Surrogate-model predictions for known or invented materials (not first-principles results)

[ML-HSE06 with spin–orbit coupling] In0.125Ga0.875As0.125Sb0.875/Ge0.875Si0.125 interface, strained to Si0.03Ge0.97 (001) (remark: this method failed a lab check): valence band offset ΔE_v (positive if lower in Si0.125Ge0.875) = 0.57 eV
[ML-DFT-HSE06] LaSrPO (#129), La_{Sr} (remark: further charges may be stable): (+/0) CTL above the VBM = 1.37 eV
[ML-r2SCAN+U] Zr2TiGeO8 (#121): hole eff. mass = 2.71 m_0
[an ML model of a learned potential] melt-quenched amorphous Si0.65La0.23Ta0.12O1.94: density = 3.84 g/cc
[ML-r2SCAN+U] RbSc6TlO10 (#155), (10-11) face: ionization energy = 4.73 eV
[ML-r2SCAN+rVV10] KCdAs (#61): isotropic average of the lattice thermal conductivity tensor at 300 K without isotopic disorder (phonon Boltzmann equation, r2SCAN meta-GGA) = 1.21 W/mK
[ML-r2SCAN+U] LaNbTeO6 (#14), 300 K: κ_L (isotopically pure) = 1.87 W/mK
[ML-HSE06 with spin–orbit coupling] Zn0.9375Cd0.0625S/In0.3125Ga0.6875P on GaP(001) (remark: this method failed a lab check): valence band offset ΔE_v (positive if lower in In0.3125Ga0.6875P) = -1.16 eV
[ML-DFT-r2SCAN] PbBiO4 (P21/c) (remark: without LO-TO splitting): highest optical phonon frequency at Γ = 594 cm⁻¹
[ML-DFT-r2SCAN] Cr2NiRh6 (#69), (115) face: workfunction = 4.87 eV
[ML-r2SCAN+rVV10 with HSE06 band edges] Mg3Zn12AlOF31 (Cm), O vacancy (remark: further charges may be stable): (0/−) CTL above the VBM = 5.03 eV
[ML-DFT-r2SCAN] Y2CoRuGa (#44): bulk modulus B = 101 GPa
[ML-DFT-r2SCAN] TiCrCo (Imma): plasma frequency ω_p = 3.63 eV
[ML-r2SCAN+rVV10] ReCl2F5 (#2): m_e* = 11.5 m_0
[ML-r2SCAN+rVV10] C5H7ClN2NiO4 (#33): shear modulus G = 12.1 GPa
[ML-DFT-r2SCAN] Ti4CN3 (#65): intrinsic resistivity at 300 K = 16.2 micro-ohm cm
[ML-DFT-r2SCAN] BaIr2Si2 (#14), neutral V_{Ba}, barium-rich environment: E_f = 3.75 eV
[ML-DFT-r2SCAN] Ba2Sr2PtI12 (#4), (10-2) face: surface formation energy = 0.12 J m-2
[ML-r2SCAN+U] Li3Cr2VO6 (#12): m_e* = 8.6 m_0
[ML-r2SCAN+rVV10] Im-3m Na (110) deposited on P4/mmm MnPt (110) (remark: this method failed a lab check): separation work = 1.59 J m-2
[ML-r2SCAN+U] Ni3MnCoHfO8 (#160): shear modulus G = 64 GPa
[ML-r2SCAN+rVV10] melt-quenched amorphous La0.62Ti0.2Al0.18O1.6 (remark: a learned potential made the glass): Young's modulus (Y) = 90 GPa
[an ML model of a dielectric-dependent hybrid with spin–orbit coupling] La0.5Bi0.5Ga0.25Sc0.75O3/BiLuO3 on PrScO3(001) (remark: this method failed a lab check): conduction band offset ΔE_c (positive if lower in La0.5Bi0.5Ga0.25Sc0.75O3) = 0.14 eV
[an ML model of the study of a defect (r2SCAN, against HSE06's band edges)] YTaO4 (#13), Ru_{Ta} (remark: further charges may be stable): defect formation energy for a midgap Fermi level, minimized over the allowed atomic chemical potentials = 0.67 eV